Surrogate-model predictions

- PdAs2 (110)/rhombohedral GeTe (11-20): ML-estimated r2SCAN+rVV10 (remark: this method failed a lab check: work of separation) work of interfacial separation 1.27 J/m²
- interface between Zr (0001) and RuO2 (101): ML-estimated r2SCAN+rVV10 (remark: this method has passed no lab check, and failed one on pairs that react) work of separation (WoS) 6.05 J/m²